Estimates, from a fitted model

# ML-estimated energy gap [eV]; ML-estimated highest phonon frequency [meV]; ML-estimated volume per atom [Å³ per atom]; ML-estimated thermal expansion coefficient [10⁻⁶ K⁻¹]
Br3La3O6W = 3.58 94 17.25 13.6
La2(HfN2)3 (C2/m) = 1.93 91 14.89 8.1
VO12 = 2.54 180 14.89 28.0
GdNiSb = 0.24 24 21.4 12.7
K2I6Se = 1.32 24 39.9 41.7
Na0.4K0.6AsSe2 = 1.89 35 28.4 29.5
K2HClO = 5.57 260 20.9 29.4
Sr3Al12PC6N5 = 1.89 110 13.04 7.1